Ru(0001)–SiC(11−20) (4H type) interface
functional: ML-r²SCAN+rVV10 with HSE06 band edges
electron barrier: 1.61 eV

Pd(001)–orthorhombic perovskite-type NaTaO<sub>3</sub>(001) interface
functional: ML-r²SCAN+rVV10 with HSE06 band edges
electron barrier: 0.81 eV

AgMg(110)–paratellurite-type TeO<sub>2</sub>(100) interface
functional: ML-r²SCAN+rVV10 with HSE06 band edges
electron barrier: 1.47 eV

In(101)–lithium niobate-type LiNbO<sub>3</sub>(11−20) interface
functional: ML-r²SCAN+rVV10 with HSE06 band edges
electron barrier: 0.58 eV